Learned estimates of DFT results for known or invented materials (not first-principles results)

Mn2Ge3Sb2 (space group Cm) | ML-r2SCAN | elastic constant (C33) 109 GPa